Output of a DFT surrogate.

ML-r²SCAN run on triclinic Li4CoFeS4 [P1] finished: E_form = -1.07 eV/atom
ML-r²SCAN run on monoclinic SrBaAl4O8 [P21], (1 0 0)-oriented surface finished: ionization energy = 4.82 eV
ML-PBEsol run on Zn5Zr4Bi [P4/mmm] finished: bulk modulus K = 100 GPa
ML-r²SCAN run on palladium hydride contact on aluminum antimonide (001) finished: interfacial energy σ = -0.97 J/m^2
ML-r²SCAN run on orthorhombic BaCaSc10In12 [Immm] finished: E_form = -0.51 eV/atom
an ML model of a dielectric-dependent hybrid+SOC run on BaZrO3/PbZr0.25Ti0.75O3 on PrInO3(001) (remark: this method failed a lab check) finished: conduction band offset (PbZr0.25Ti0.75O3 relative to BaZrO3) = -1.60 eV
ML-HSE06+SOC run on junction between In0.625Al0.25Ga0.125As and In0.5Al0.5As0.5P0.5, coherently strained to (001)-oriented GaSb (remark: this method failed a lab check) finished: conduction band offset (In0.5Al0.5As0.5P0.5 relative to In0.625Al0.25Ga0.125As) = 0.52 eV
ML-r2SCAN+U+rVV10 run on orthorhombic LaMnGaO5 [Pbam] finished: CBM effective mass = 2.45 m_e
ML-r²SCAN run on orthorhombic silver tetrathiophosphate [Pmn21] finished: mean linear CTE at 300 K = 13.8 10⁻⁶/K
ML-r2SCAN+rVV10 run on Im-3m Fe(100) on Imma NiFe2O4(100) [spinel (110)] (remark: this method failed a lab check) finished: work of separation per unit area = 2.67 J/m^2
ML-RPBE run on orthorhombic Ca6Ir2Au [Immm], (0 1 0)-oriented surface finished: energy of adsorption of OH (GGA-RPBE) = -1.94 eV
ML-r2SCAN with HSE06's shift run on amorphous Y32Sr29Zr21Co18 oxide (remark: a learned potential made the glass; this method failed a lab check) finished: predicted optical band gap (Tauc) = 4.33 eV
ML-r2SCAN+rVV10 run on tetragonal Sc4AsTe3 [I4/mmm] finished: predicted Eg = 0.00 eV
ML-HSE06+SOC run on junction between gallium arsenide and Zn0.8125Cd0.1875S0.75Te0.25, coherently strained to (001)-oriented GaAs (remark: this method failed a lab check) finished: conduction band offset (Zn0.8125Cd0.1875S0.75Te0.25 relative to GaAs) = 0.03 eV
ML-r²SCAN run on Au3Ca on amorphous HfSiO4 with 4.5 O/nm² between them (remark: a learned potential made the glass; this method failed a lab check) finished: effective workfunction Φ_eff = 4.87 eV
ML-r²SCAN run on hexagonal potassium diselenide [P-62m], (10-10)-oriented surface finished: E_surf = 0.32 J/m^2